PbBiO2At (I4mm)
functional: ML-DFT (r2SCAN)
estimated band gap: 1.5 eV

KHfReN4 (Pna21), (100) surface
functional: ML-r2SCAN+rVV10
ionization potential (IP): 4.6 eV

BeSiN2 (Pc), (120) surface, from the bulk band edges
functional: ML-DFT (r2SCAN)
ionization potential (IP): 7.1 eV

monoclinic La<sub>6</sub>GeSe<sub>5</sub> (C2/m, #12), neutral V<sub>Se</sub> center, Se-rich
functional: ML-DFT (r2SCAN)
E<sub>f</sub>: 5.0 eV

Ga15Ni3Pd7W9 (P63/mcm)
functional: ML-DFT (r2SCAN)
bulk modulus B: 191 GPa

Ra3TiTa4O15 (Pc)
functional: ML-hybrid DFT (HSE06)
estimated band gap: 4.0 eV

(01-12) rhombohedral RaAl<sub>2</sub>Sb<sub>2</sub>O<sub>7</sub> surface (R32, #155)
functional: ML-r2SCAN+rVV10
ionization potential (IP): 5.7 eV

hexagonal Ta<sub>4</sub>V<sub>5</sub>Cr<sub>3</sub> (P-6m2, #187)
functional: ML-DFT (r2SCAN)
formation enthalpy: 0.0 eV per atom